Estimated by a model fitted to DFT

wurtzite gallium mononitride (space group P63mc), pair made of a B substitutional on Ga and a Cl interstitial defect | ML-estimated HSE06 | pairing energy for B_Ga^{×} + Cl_i′ ⇌ (B_Ga-Cl_i)′ (positive if bound) 1.03 eV
monoclinic hafnium(IV) oxide, pair made of a Sc substitutional on Hf and a Si substitutional on Hf | ML-HSE06 | pairing energy for Sc_Hf^{×} + Si_Hf^{•} ⇌ (Sc_Hf-Si_Hf)^{•} (positive if bound) 0.48 eV
zincblende gallium monoarsenide (space group F-43m), pair made of an Al substitutional on Ga and a B substitutional on Ga | ML-estimated HSE06 | pairing energy for Fermi energy at the conduction band edge (positive if bound) -0.02 eV
ordered Hf0.5Zr0.5O2 (space group Pc), pair made of antisite Hf on the O sublattice and a Mn substitutional on Zr, atomically ordered alloy | surrogate HSE06 | pairing energy for Hf_O^{••••••} + Mn_Zr′ ⇌ (Hf_O-Mn_Zr)^{•••••} (positive if bound) 2.94 eV
zincblende aluminium arsenide (space group F-43m), pair made of a C substitutional on As and a Cl substitutional on As | surrogate HSE06 | pairing energy for C_As′ + Cl_As^{•} ⇌ (C_As-Cl_As)^{×} (positive if bound) 0.49 eV
wurtzite AlN (space group P63mc), Re on Al's site next to Se on N's site | ML-predicted HSE06 (remark: shallow levels aren't counted) | ε(2+/3+) − E_v 1.44 eV
hexagonal lanthanum sesquioxide (space group P-3m1), pair made of a Te substitutional on O and a La monovacancy | ML-predicted HSE06 | pairing energy for Te_O^{••••} + V_La′ ⇌ (Te_O-V_La)^{•••} (positive if bound) 5.93 eV
4H-carborundum (space group P63mc), pair made of a Ga substitutional on C and a Ti substitutional on Si | estimated HSE06 (remark: shallow levels aren't counted) | ε(1+/2+) − E_v 0.17 eV
alpha-aluminum(III) oxide (space group R-3c), pair made of a Mn substitutional on Al and a Sb substitutional on Al | ML-estimated HSE06 (remark: shallow levels aren't counted) | ε(2-/1-) − E_v 7.1 eV
elemental silicon-I, pair made of a N substitutional and a Pd substitutional | estimated HSE06 (remark: shallow levels aren't counted) | ε(0/1+) − E_v 0.42 eV
rutile germanium(IV) oxide, Mo interstitial migration, triply positive | ML-estimated r2SCAN | migration barrier 2.08 eV
beta-gallium sesquioxide, pair made of a Sr substitutional on Ga and an O self-interstitial | ML-HSE06 | pairing energy for Sr_Ga′ + O_i^{×} ⇌ (Sr_Ga-O_i)′ (positive if bound) 0.48 eV
cubic diindium trioxide, pair made of an I substitutional on O and a H interstitial defect | ML-estimated HSE06 | pairing energy for Fermi level at the host's own trapped hole's level (positive if bound) -0.8 eV
low quartz (silicon(IV) oxide), pair made of a Sb substitutional on Si and a K interstitial defect | estimated HSE06 | pairing energy for Fermi energy at the valence band edge (positive if bound) -0.99 eV
diamond-cubic Ge (space group Fd-3m), P on Ge's site next to interstitial Li | ML-estimated HSE06 (remark: shallow levels aren't counted) | ε(0/2+) − E_v 0.55 eV
rhombohedral LaAlO3 (space group R-3c), F on O's site next to Nb on La's site | estimated HSE06 (remark: shallow levels aren't counted) | ε(1+/2+) − E_v 3.83 eV
zincblende indium monophosphide, C interstitial migration, doubly negative | ML-predicted r2SCAN | migration barrier 1.24 eV
monoclinic ZrO2 (space group P21/c), S on O's site next to Sc on Zr's site | ML-HSE06 | pairing energy for Fermi level at the host's own trapped hole's level (positive if bound) 1.23 eV
3C-gallium monophosphide, pair made of a Lu substitutional on Ga and a Ga monovacancy | surrogate HSE06 | pairing energy for Lu_Ga^{×} + V_Ga^{×} ⇌ (Lu_Ga-V_Ga)^{×} (positive if bound) 0.36 eV
wurtzite zinc monoxide, pair made of a Mg substitutional on Zn and a Fe interstitial defect | surrogate HSE06 (remark: shallow levels aren't counted) | ε(1+/2+) − E_v 1.31 eV